Estimated by a model fitted to DFT

Compound	Symmetry	System	Functional	Remark	Result
Si	-	pair made of a substitutional C impurity and a substitutional F impurity	estimated HSE	-	pair binding energy (energy released on pairing) for C_Si× + F_Si• -> (C_Si–F_Si)• 1.12 eV
monoclinic HfO2	-	pair made of an As-on-Hf substitution and a F-on-O substitution	ML-HSE	shallow levels aren't counted	(2-/4-) transition level above the valence band 5.41 eV
monoclinic ZrO2	P2_1/c	pair made of a Ga-on-Zr substitution and the Zr vacancy	ML-HSE	shallow levels aren't counted	(1-/3-) transition level above the valence band 2.08 eV
4H-SiC	P63mc	B on C's site next to interstitial Fe	ML-predicted HSE	shallow levels aren't counted	acceptor ionization energy (0/1-) 2.88 eV
β-Ga2O3	C2/m	Mg on Ga's site next to Mo on Ga's site	ML-predicted HSE	-	pair binding energy (energy released on pairing) for Mg_Ga′ + Mo_Ga•• -> (Mg_Ga–Mo_Ga)• 0.87 eV
InGaZnO4	P2/m	Se on O's site next to interstitial N, an ordered alloy	ML-estimated HSE	shallow levels aren't counted	acceptor ionization energy (0/1-) 2.18 eV
InP	-	pair made of a Li-on-In substitution and a Nb-on-In substitution	surrogate HSE	-	pair binding energy (energy released on pairing) for EF at the CBM 0.37 eV
CdTe	-	V_Cd-mediated Be_Cd diffusion, -2 charge state	ML-predicted r²SCAN	-	migration barrier 1.58 eV